Estimated by a model fitted to DFT

## AlInN2(100) (Pmc2_1) [wurtzite (11-20)]/BaI2(001) (Pnma) interface
ML-predicted r2SCAN+rVV10 results
work of separation: 0.45 J/m²

## MoC(10-10) (P-6m2)/Cu2CdSiTe4(001) (I-42m) interface
ML-predicted r2SCAN+rVV10 results
remark: this method failed a lab check: work of separation
work of separation: 1.13 J/m²